Formula & Symmetry & Method & Optical constant n at 589 nm \\
\hline
Zn2Tl2Ge2O7 & P-3, trigonal & ML-r2SCAN shifted to the HSE06 gap & 2.0 \\
AlGaBa2S5 & Cmc2_1, orthorhombic & ML-r2SCAN shifted to the HSE06 gap & 2.3 \\